At the ML-r2SCAN and r2SCAN+rVV10 level, HgIn₂Te₄ (P4̄2m) shows a total (electronic + ionic) dielectric constant of 14.6.
At the ML-r2SCAN meta-GGA level, K4Ge4ICl3O24 (P-1) shows a m_e* of 1.07 m_e.
According to ML-r2SCAN+rVV10, monolayer PbI2 on Ru(11-20) has an unrelaxed work of separation W_sep of 1.76 J m⁻².
According to ML-r2SCAN meta-GGA, Ta₇Fe₃B₈ (P6/mmm) has a resistivity ρ at 300 K of 42.3 μΩ cm.
At the ML-HSE06, on the structure from r2SCAN+rVV10 level, CaB2H31C27NO14 (P-1) shows an ε_∞ (HSE06) of 2.67.
According to ML-r2SCAN with HSE06's shift, glassy Zr₀.₄₃Si₀.₂₇Ge₀.₁₉Sr₀.₁₁O₀.₈₆₈N₀.₆₈₂ (remark: a learned potential made the glass; this method failed a lab check) has a predicted Tauc band gap of 3.57 eV.
According to ML-r2SCAN meta-GGA, RhPt3Sb4 (P-3m1) has a bare plasma frequency ω_pl of 5.59 eV.
At the ML-r2SCAN with HSE06's shift level, glassy Si₀.₆₈Ge₀.₁₇La₀.₁₅O₁.₁₀₇N₀.₅₄₅ (remark: a learned potential made the glass; this method failed a lab check) shows a predicted Tauc band gap of 4.88 eV.
At the ML-r2SCAN meta-GGA level, the YAg/ZnO (0001) interface shows an interface energy of -5.09 J m⁻².
According to an ML model of a learned potential, glassy 70.1SiO₂-18.8Y₂O₃-11Ta₂O₅ (mol%) has a ρ of 4.08 g/cc.
According to ML-r2SCAN meta-GGA, Sr₃Y₂P₄ (R3) has a hole effective mass m_h* of 0.70 m_e.
According to ML-r2SCAN+rVV10 with HSE06 band edges, F-43m InP(111)B on I41/amd TbAsO4(100) (remark: 4f levels left out) has a valence band lineup (film measured from the substrate) of 4.04 eV.
At the ML-r2SCAN+rVV10 with HSE06 band edges level, V(110) on SiO2(100) (rutile structure) shows an n-type SBH of 3.04 eV.
According to ML-r2SCAN with HSE06's shift, glassy 43.5HfO₂-29GeO₂-23.8ZrO₂-3.6La₂O₃ (mol%) (remark: a learned potential made the glass; this method failed a lab check) has a predicted Tauc band gap of 5.31 eV.
At the ML-r2SCAN with HSE06 band edges level, a Cl substitutional on O (Cl_{O}) in strontium metasilicate (Pm3̄m) (remark: further charges may be stable) shows a trap level E_t − E_v (1+/0) of 4.74 eV.
According to ML-r2SCAN with HSE06's shift, amorphous Ge26As21Sb12Se41 (remark: a learned potential made the glass; this method failed a lab check) has a predicted Tauc band gap of 0.93 eV.
According to ML-r2SCAN meta-GGA, the (111) surface of Sr₂Au (P4/n) has a WF of 2.58 eV.
At the ML-r2SCAN meta-GGA level, Fe and Se on each other's sites in TiFe14PSe7 (Cmmm) (charge: 0) shows an energy cost of swapping two nearby atoms of 2.91 eV.
At the ML-r2SCAN+rVV10 with HSE06 band edges level, the HfTe₂/1L-ZrNCl contact (remark: this method failed a lab check) shows an n-type SBH of 0.32 eV.
According to ML-r2SCAN+rVV10, monolayer WS2 on NiSi2(111) has an unrelaxed work of separation W_sep of 0.35 J m⁻².
At the ML-r2SCAN+rVV10 level, C₆H₃Ag₂N₃O₇ (P2₁) shows a heat of formation of -0.32 eV/atom.
According to ML-r2SCAN+U, PbScCl₅·2H₂O (Imma) (remark: without LO-TO splitting) has a highest-frequency Γ mode without LO–TO splitting of 3636 cm⁻¹.
At the ML-DFT (PBEsol) level, Ti4SiB4N (P63/mmc) shows a resistivity ρ at 300 K of 37.7 μΩ cm.
At the ML-r2SCAN+rVV10 level, Na(H₃PO₄)(HSeO₄) (P2₁) (remark: without LO-TO splitting) shows a highest-frequency Γ mode without LO–TO splitting of 3358 cm⁻¹.